Estimates, from a fitted model

Columns: ML-estimated electronic dielectric constant; ML-estimated bulk modulus K [GPa]
Mn<sub>0.9</sub>Al<sub>0.1</sub>F<sub>2</sub> 2.2, 90
Al<sub>0.54</sub>Ga<sub>0.46</sub>N 4.5, 210
Sb<sub>0.3</sub>Tb<sub>0.7</sub>VO<sub>4</sub> 4.1, 120
Zn<sub>2</sub>Ge 18, 71
MnLi<sub>6</sub>S<sub>4</sub> (#186) 4.1, 45
Mn<sub>3</sub>Sb<sub>2</sub>Te<sub>2</sub>S<sub>4</sub> 12, 35
MgYO<sub>3</sub> 3.6, 150
Al<sub>0.52</sub>In<sub>0.48</sub>N 5.0, 170
FeTbSbO 13, 90
ScAgSe<sub>2</sub> 9, 61
LaMnNO 6.9, 110
P6HIO19 2.6, 31
GeTa<sub>4</sub>O<sub>8</sub> (#216) 8, 180
ferric iodide (FeI<sub>3</sub>) 6.0, 13
K0.04Rb0.96CdCl3 2.9, 25
Si<sub>0.95</sub>Pd<sub>0.05</sub> 15, 100
Al<sub>2</sub>Li<sub>3</sub>H<sub>9</sub> 3.4, 20
Cu<sub>36</sub>Tl<sub>7</sub>Te<sub>22</sub> 13, 46
Na<sub>2</sub>RbAs (#59) 6.6, 20
VAl<sub>2</sub>AsO<sub>8</sub> 2.8, 53
MnNiF6 2.7, 30
Mn4IrP12 18, 150
Ho<sub>2</sub>SrS<sub>4</sub> 5.5, 69
Fe2Se2.1S0.9O9 3.7, 44